All values below are estimates from a machine-learned model of what the named method would give, not calculations or measurements. Some random noise has been added.

The ML-predicted r²SCAN+rVV10 prediction for the film-substrate work of separation (including relaxation, with the impurity remaining on the surface where it is more stable) of the Cu (001)/aluminium diboride-type MgB₂ (101̄1) boundary decorated with zirconium at 0.85 monolayer coverage (remark: this method has passed no lab check, and failed one on pairs that react) is 2.96 J/m^2.
Modelling Rh (001)/HfO₂ (1̄11) (baddeleyite type) with 1.4e15 hydrogen atoms per square centimetre between film and substrate (remark: not checked against measurements) with ML-predicted DFT (r2SCAN), one finds that the separation energy per unit area (after relaxation, impurity kept on the side that minimizes the energy) is 0.10 J/m^2.
For a system consisting of an interface holding nitrogen at a dose of 3.4e14 cm^-2 between Zn (0001) and antifluorite-type Li₂O (110) (remark: this method failed a lab check: a work of adhesion's change between two substrates), the ML-predicted r²SCAN+rVV10 relaxed interfacial work of separation is 1.11 J/m^2.
The predicted relaxed separation work for Ir (111) in contact with spinel-type ZnAl₂O₄ (001) across an interface containing sulfur at 3/4 monolayer coverage (remark: this method failed a lab check: a work of adhesion's change between two substrates), using ML-predicted r²SCAN+rVV10, is 0.6 J/m^2.
The work of separation after relaxation for Fe (110)/MnP-type NiGe (011) with 0.26 ML of nitrogen between film and substrate (remark: this method has passed no lab check, and failed one on pairs that react), according to ML-predicted r²SCAN+rVV10, is about 2.4 J/m^2.
Result for an overlayer of Pd (111) on olivine-type BeAl₂O₄ (100) with hydrogen impurities at 1.2e15 cm⁻² at the buried interface (remark: this method failed a lab check: a work of adhesion's change between two substrates), ML-predicted r²SCAN+rVV10 level, separation energy per unit area (after relaxation, impurity kept on the side that minimizes the energy): 1.64 J/m^2.
The ML-predicted r²SCAN+rVV10 result for the relaxed interfacial work of separation of Nb (110) on anti-rutile-type Ti₂N (111) with carbon at a coverage of 0.19 ML where the two meet (remark: this method has passed no lab check, and failed one on pairs that react) is about 3.87 J/m^2.
For Co-terminated FeSi-type CoSi (111) covered first with 5.3e14 zirconium atoms per square centimetre and then with Sn (100) (remark: not checked against measurements), the relaxed separation energy per unit area expected from ML-predicted DFT (r2SCAN) is 2.1 J/m^2.
Note that the ML-predicted DFT (r2SCAN) interfacial work of separation (both surfaces relaxed, impurity retained by the one that binds it more strongly) for Mo (110) on berlinite-type AlPO₄ (101̄2) with boron impurities at 1.3e15 cm⁻² between them (remark: not checked against measurements) is 0.4 J/m^2.
The ML-predicted DFT (r2SCAN) relaxed work of separation (cost per unit area of detaching the film, with the impurity on the more favourable face) for NiAl (110)/aluminium diboride-type YB₂ (101̄1) with hydrogen impurities at 1.2e15 cm⁻² between film and substrate (remark: not checked against measurements) is 1.0 J/m^2.
With exchange and correlation described by ML-predicted DFT (r2SCAN), the relaxed interfacial work of separation for an overlayer of Cr (110) on α-MoB-type WB (112) with nitrogen at 5.2 atoms per nm² at the buried interface (remark: not checked against measurements) is about 3.00 J/m^2.
The ML-predicted r²SCAN+rVV10 functional places the work of separation (relaxed, with the impurity staying on whichever surface gives the lower energy) for Al (111) deposited over 6.1 atoms/nm² of magnesium on molybdenum disilicide-type MoSi₂ (001) (remark: this method has passed no lab check, and failed one on pairs that react) at 2.02 J/m^2.
